Task: estimate the ML-r2SCAN result for CaPd2O6Se [P-1] (T/K = 300).
Answer: isotopically pure lattice thermal conductivity 4.7 W/(m·K)

Q: What does ML-r2SCAN give for ZrTe2O6 [P4_12_12] (temperature: 300)?
A: The mean κ_lat at 300 K with no phonon–isotope scattering (r2SCAN phonon BTE) is 1.19 W/(m·K).

Q: What does ML-r2SCAN+rVV10 give for TiBa3S5 [I4/mcm] (T/K = 300)?
A: The isotopically pure lattice thermal conductivity is 0.87 W/(m·K).

Task: estimate the ML-r2SCAN result for Sn2Ag3Ge3P6 [I-43m] (T/K = 300).
Answer: isotopically pure lattice thermal conductivity 1.04 W/(m·K)